crystal, space group, functional, largest shear d [pC/N]
CrInFe2N4 (chromium indium iron nitride), Fdd2, ML-r²SCAN, 9.6